Predictions of a model fitted to DFT for known or invented materials:

RbCl(100)/trigonal SiO2(10-10) by ML-r2SCAN+rVV10 (remark: this method failed a lab check) => work of interfacial separation 0.96 J m⁻²